Surrogate-model predictions

Crystal & Method & Remark & Work of separation W_sep [J/m²] \\
\hline
orthorhombic SrH₂ (100) on cubic AlP (110) & ML-estimated r2SCAN+rVV10 & - & 1.34 \\
tetragonal Cu₂CdGeSe₄ (001) on chalcopyrite MgGeAs₂ (100) & ML-estimated r2SCAN+rVV10 & - & 1.1 \\
hexagonal NdGa₂ (0001) on cubic LaPt₂ (111) & ML-estimated r2SCAN+rVV10 & - & 2.67 \\
cubic ZnS (111)B on tetragonal TeO₂ (110) & ML-estimated r2SCAN+rVV10 & - & 0.64 \\
cubic AlSb (110) on orthorhombic ThSe₂ (101) & ML-estimated r2SCAN+rVV10 & - & 0.72 \\
cubic Laves phase YNi₂ (111) on trigonal MgBr₂ (0001) & ML-estimated r2SCAN+rVV10 & this method failed a lab check: work of separation & 0.44 \\
orthorhombic BiVO₄ (010) on orthorhombic AlInN₂ (110) [wurtzite (10-10)] & ML-estimated r2SCAN+rVV10 & - & 1.34 \\
cubic ZnAl₂O₄ (100) on t-HfO₂ (001) & ML-estimated r2SCAN+rVV10 & - & 2.98 \\
B1 LiF (100) on orthorhombic GeAsSe (001) & ML-estimated r2SCAN+rVV10 & - & 0.21 \\
Au (111)/LaScO₃ (100) & ML-estimated r2SCAN+rVV10 & this method failed a lab check: a work of adhesion's change between two substrates & 0.93 \\
orthorhombic LaAsTe (001) on monoclinic NdS₂ (010) & ML-estimated r2SCAN+rVV10 & - & 1.12 \\
orthorhombic Ru₅Si₃ (010) on cementite-type Cr₃C (011) & ML-estimated r2SCAN+rVV10 & - & 5.23 \\